Surrogate-model predictions

wurtzite BeO, Hf on the Be sublattice in the first coordination shell of substitutional Te on the O site / ML-estimated HSE06 (remark: shallow levels aren't counted) / transition level below conduction band (+1/0) 3.28 eV
wurtzite GaN, nearest-neighbour pair of the Sr-on-Ga substitution and Ca occupying one Ga site / ML-HSE06 (remark: shallow levels aren't counted) / 0/-1 level below the conduction band minimum 2.49 eV
α-Al2O3, selenium at an oxygen site beside a lutetium atom occupying an aluminum site / ML-predicted HSE06 (remark: shallow levels aren't counted) / CBM-referenced depth of ε(+4/+3) 7.83 eV
α-quartz SiO2 [P3221], Nb-on-Si substitution adjacent to C occupying one Si site / ML-HSE06 (remark: shallow levels aren't counted) / -1/-2 transition level relative to the CBM (downward) 0.12 eV
β-Ga2O3, first-neighbour pair formed by one Li atom in an interstitial position and one Ga atom in an interstitial position / ML-predicted HSE06 (remark: shallow levels aren't counted) / +2/0 transition level relative to the CBM (downward) 0.05 eV
HfZrO4 [Pc], single Li atom replacing Zr immediately neighbouring Ta occupying one Hf site, an ordered alloy / ML-HSE06 (remark: shallow levels aren't counted) / transition level below conduction band (+2/+1) 5.14 eV
zinc-blende GaAs, first-neighbour pair formed by an interstitial C atom and one P atom in place of a host As atom / estimated HSE06 (remark: shallow levels aren't counted) / 0/-1 level below the conduction band minimum 0.15 eV